# Values estimated by a neural network for materials that may not exist

Calculations on Ga₂Te₃ in Cc with ML-r2SCAN and r2SCAN+rVV10 yield an electronic dielectric constant of 9.8.